ML estimates for materials that may not exist:

According to ML-r2SCAN, crystalline Mo₃WN₄ in contact with a-HfO₂, interfacial oxygen 7 nm⁻² (remark: a learned potential made the glass; this method failed a lab check) has an effective work function (EWF) of 5.3 eV.